Approximate values from a learned model for real and hypothetical materials:

Compound & Space group & System & Method & Remark & Result \\
\hline
Li4Y2MnB2 & R-3m & - & ML-r2SCAN & - & ρ(300 K) 47 uOhm cm \\
Hf(0001) coating on V-terminated V2AlC(0001) & - & - & ML-r2SCAN+rVV10 & this method failed a lab check & interfacial cleavage energy 4.55 J m-2 \\
amorphous Si0.96Al0.04Ox & - & - & an ML model of a learned potential & - & mass density (ρ) 2.18 g/cm3 \\
ErBO3 (erbium orthoborate) & P-1, No. 2 & - & ML-HSE06 & 4f levels left out & estimated energy gap 7.09 eV \\
BaSc2Zn9 & R-3m, No. 166 & - & ML-r2SCAN & - & estimated energy gap 0.00 eV \\
Sr7Ga4Si3N12 & P21/c, No. 14 & - & ML-r2SCAN & - & K_0 105 GPa \\
(01-12) Zr3C2 surface & R-3m, No. 166 & - & an ML model of the study of adsorption in HSE06+D4 (starting from r2SCAN's structures) & - & energy of adsorption of oxygen from D4-corrected HSE06 -3.27 eV \\
CoZn2Si & F-43m, No. 216 & - & ML-rev-vdW-DF2 & - & estimated energy gap 0.00 eV \\
Ca10Gd2Pa3Mo5O30 & P1, No. 1 & - & ML-HSE06 & - & optical dielectric constant 4.55 \\
NaLiGa2Se4 & I-4 & - & ML-r2SCAN+rVV10 & - & effective mass of electrons 0.242 m_e \\
(11-22) Si2TeO6 surface & P-31m, No. 162 & - & ML-r2SCAN+rVV10 & - & surface formation energy 0.85 J m-2 \\
ScCoRh & Imma & - & ML-r2SCAN & - & ΔE_f -0.55 eV/atom \\
TlFe2Br6Ti2 & P-3, No. 147 & - & ML-r2SCAN+U+rVV10 & - & effective mass of electrons 6.0 m_e \\
(NH4)2PO3F & Pna21 & - & ML-r2SCAN & without LO-TO splitting & highest Γ-point phonon frequency 3511 cm-1 \\
Cs2KErCl6 & Fm-3m, No. 225 & V_{Cl} & ML-r2SCAN+rVV10 with HSE06 band edges & further charges may be stable; 4f levels left out & (0/+) defect level above the top of the valence band 4.96 eV \\
ScTi5C4N2 & P-3m1, No. 164 & - & ML-HSE06 & - & estimated energy gap 0.00 eV \\